Os2TiSn in Fm-3m | ML-r2SCAN | theoretical density: 14.6 g/cm³
MnGa₁₆Co₇Ir₂₄ in P1 | ML-r2SCAN | theoretical density: 15.6 g/cm³